Compound; Symmetry; Theory; Cohesive energy with spin-orbit coupling [eV/atom]
Ni2 Pd5; No. 139; ML-DFT-r2SCAN; 4.27
As4 W5; No. 87; ML-DFT-r2SCAN; 5.52
K2 Pd1 Si1 Te4; No. 140; ML-r2SCAN+rVV10; 3.15
As1 O6 Sb3; No. 2; ML-DFT-r2SCAN; 4.06
Rh1 Sn5; No. 12; ML-DFT-r2SCAN; 3.46
Cd2 S1 Te1; No. 8; ML-DFT-r2SCAN; 2.43
Cu1 In4 Sr1; No. 63; ML-DFT-r2SCAN; 2.79
BaSnBi2; P4/mmm; ML-r2SCAN+rVV10; 2.90
Ba2 Ca2 Sr3; No. 12; ML-DFT-r2SCAN; 1.96
Al1 Ba6 Pd1 Si2; No. 146; ML-DFT-r2SCAN; 3.25
Ca1 Ga4 Nb3 Sr2; No. 36; ML-DFT-r2SCAN; 3.82
Ir2MnAl; P4/mmm; ML-DFT-r2SCAN; 5.64